# Properties predicted by machine learning for materials that may not exist (not calculations)

[ML-DFT (r2SCAN)] AuGaSn (1-10) surface (P-1): surface energy = 0.6 J/m²
[ML-DFT (r2SCAN)] Sc2SiBSe (10-11) surface (P6_3/mmc): surface energy = 1.3 J/m²
[ML-r2SCAN+rVV10] Sr2GaAl (010) surface (Amm2): surface energy = 0.6 J/m²
[ML-DFT (r2SCAN)] Sn2Pd2Pt (11-27) surface (P-31m): surface energy = 1.1 J/m²
[ML-DFT (r2SCAN)] NaBiTi2O6 (111) surface (Amm2): surface energy = 1.0 J/m²
[ML-r2SCAN+rVV10] BaLa2SiO3N2 (P4/mbm), (201) surface: surface energy = 1.3 J/m²
[ML-r2SCAN+rVV10] BaAlBi2 (131) surface (Cmcm): surface energy = 0.5 J/m²
[ML-r2SCAN+rVV10] Ti9Cu3As4Pt2 (R3m), (11-20) surface: surface energy = 1.9 J/m²